Surrogate-model predictions (not simulated directly)

[ML-r²SCAN+U shifted to the HSE06 gap] Li2CaMnF6 (space group R3): long-wavelength Δn = 0.0052
[ML-r²SCAN+U+rVV10 shifted to the HSE06 gap] monoclinic Mn1 O7 S1 Zr1 (space group P2_1/m): long-wavelength Δn = 0.147
[ML-r²SCAN shifted to the HSE06 gap] Fe6MoO12 (space group R-3): long-wavelength Δn = 0.079
[ML-r²SCAN shifted to the HSE06 gap] rhombohedral O5 Sc2 Zn2 (space group R3m): long-wavelength Δn = 0.033